# A fitted model's guesses for possibly hypothetical materials (not first-principles results)

| compound | functional | remark | work of separation [J/m²] |
|---|---|---|---|
| Ti₂AlN(101̄0) on top of MgSb₂O₆(100) | ML-r²SCAN+rVV10 | this method failed a lab check | 3.03 |
| Fm-3m TiC(100) on P4/nmm SnO(001) | ML-r²SCAN+rVV10 | this method failed a lab check | 0.60 |
| InPO₄(011) on top of V₂O₅(001) | ML-r²SCAN+rVV10 | this method failed a lab check | 0.26 |
| Co₂MnGa(110) on top of Hf₃Te₂(001) | ML-r²SCAN+rVV10 | this method failed a lab check | 1.10 |
| Pm-3m CsPbCl3(110) on P-4m2 InGaAs2(100) [zincblende (110)] | ML-r²SCAN+rVV10 | this method failed a lab check | 0.48 |
| Pm-3m FeNi3(111) on F-43m ZnS(110), fit 2 | ML-r²SCAN+rVV10 | this method failed a lab check | 1.60 |
| ZnO(101̄0) on top of WSe₂(0001), coincidence cell 2 | ML-r²SCAN+rVV10 | this method failed a lab check | 0.49 |
| CaS(100) on top of Cu(110) | ML-r²SCAN+rVV10 | this method failed a lab check | 1.20 |
| Co₂FeAl(100) on top of Si₃Ge(112) [diamond structure (110)] | ML-r²SCAN+rVV10 | this method failed a lab check | 4.19 |
| NiSb(0001) on top of CaNb₂O₄(100) | ML-r²SCAN+rVV10 | this method failed a lab check | 1.73 |
| TbHg(110) on top of AlP(110) | ML-r²SCAN+rVV10 | this method failed a lab check | 1.92 |
| Fe(111) on top of AgF(100) (Fm3̄m) | ML-r²SCAN+rVV10 | this method failed a lab check | 2.59 |
| Im-3m Ta(111) on P63/mmc Dy(0001) | ML-r²SCAN+rVV10 | this method failed a lab check | 3.24 |
| PbTe(100) on top of BaGeF₆(112̄0) | ML-r²SCAN+rVV10 | this method failed a lab check | 0.24 |
| P212121 KAs(010) on P63/mmc InSe(0001) | ML-r²SCAN+rVV10 | this method failed a lab check | 0.29 |
| Ga(111) on top of TaON(100) | ML-r²SCAN+rVV10 | this method failed a lab check | 1.12 |
| LaLuO₃(100) on top of YOF(0001) | ML-r²SCAN+rVV10 | this method failed a lab check | 1.21 |
| Pm-3m TlCl(110) on Pm-3n V3Sn(110) | ML-r²SCAN+rVV10 | this method failed a lab check | 2.17 |
| CuAlTe₂(110) on top of GeO₂(011̄1) (P3₂21) | ML-r²SCAN+rVV10 | this method failed a lab check | 1.09 |
| P63/mmc Pm(0001) on I4/mmm Bi2O2Se(103) | ML-r²SCAN+rVV10 | this method failed a lab check | 2.93 |
| Ir(111) on top of rhombohedral GeTe(112̄0) | ML-r²SCAN+rVV10 | this method failed a lab check | 2.51 |
| Fm-3m NaBr(100) on Cmc21 Si2N2O(110), fit 2 | ML-r²SCAN+rVV10 | this method failed a lab check | 0.76 |
| PtGe(011) on top of InBO₃(101̄1) | ML-r²SCAN+rVV10 | this method failed a lab check | 1.07 |
| Li(110) on top of NiTe₂(0001) | ML-r²SCAN+rVV10 | this method failed a lab check | 1.56 |
| CoAl₂O₄(100) on top of SrGd₂O₄(001) | ML-r²SCAN+rVV10 | this method failed a lab check | 2.48 |
| 4H SiC(11-20) on I4/mmm Ca2ZnN2(001) | ML-r²SCAN+rVV10 | this method failed a lab check | 2.00 |
| Bi₃Se₄(0001) on top of Bi₂Te₃(0001) | ML-r²SCAN+rVV10 | this method failed a lab check | 0.29 |
| Al(111) on top of AgGaS₂(101) | ML-r²SCAN+rVV10 | this method failed a lab check | 1.03 |
| NbAu₂(112̄0) on top of LaScO₃(001) | ML-r²SCAN+rVV10 | this method failed a lab check | 2.08 |
| PdTe₂(0001) on top of As₂S₃(010) | ML-r²SCAN+rVV10 | this method failed a lab check | 0.29 |
| InGaN₂(100) [wurtzite (11-20)] on top of CsHgF₃(100) | ML-r²SCAN+rVV10 | this method failed a lab check | 2.22 |
| SrPd₅(101̄0) on top of MoC(112̄0), coincidence cell 3 | ML-r²SCAN+rVV10 | this method failed a lab check | 4.01 |